Machine-learning estimates for real and hypothetical materials (not simulated directly):

* Zn4TeSe3 (space group P-43m), Tb on Zn's site, in the growth that favours it most: ML-r2SCAN+rVV10 with HSE06 band edges (remark: further charges may be stable) E_form at the VBM (q = 0) 2.3 eV
* CaAgSb (space group Pnma), Tb on Ca's site, in the growth that favours it most: ML-r2SCAN with HSE06 band edges (remark: further charges may be stable) E_form at the VBM (q = 0) 1.0 eV
* half-Heusler TbPtSb, Te_Sb defect, in the growth that favours it most: ML-r2SCAN with HSE06 band edges (remark: further charges may be stable) E_form at the VBM (q = 0) 1.1 eV
* YCuSe2 (space group C2/m), Dy_Y defect, in the growth that favours it most: ML-r2SCAN with HSE06 band edges (remark: further charges may be stable) E_form at the VBM (q = 0) 0.0 eV